Estimated by a model fitted to DFT

When F-43m CdTe(110) on C2/c ZrMo2O8(001) is calculated with ML-r2SCAN+rVV10, the work of separation is 0.32 J/m².
We ran ML-r2SCAN+rVV10 on cubic PrH2 (110) on top of Fe2P-type Pd2Si (10-10) and found that its work of separation is 2.31 J/m².
When the interface between Pb (001) and monoclinic tungsten trioxide-structured WO3 (010) is calculated with ML-r2SCAN+rVV10 (remark: this method failed a lab check: a work of adhesion's change between two substrates), the work of separation is 0.49 J/m².
When the interface between Ir (111) and Al-terminated 211 MAX-structured V2AlC (0001) is calculated with ML-r2SCAN+rVV10 (remark: this method has passed no lab check, and failed one on pairs that react), the work of separation is 5.01 J/m².
When cubic ScAl3 (110) on top of cubic MgPd (100) is calculated with ML-r2SCAN+rVV10, the work of separation is 3.55 J/m².
When cubic Ir (111) on top of tetragonal FePt (001) is calculated with ML-r2SCAN+rVV10, the work of separation is 5.51 J/m².
When cubic Nb3Ge (100) on top of B2 SmRh (100) is calculated with ML-r2SCAN+rVV10, the work of separation is 4.76 J/m².
When cubic ScSb (100) on top of rhombohedral Al4C3 (0001) is calculated with ML-r2SCAN+rVV10 (remark: this method failed a lab check: work of separation), the work of separation is 0.7 J/m².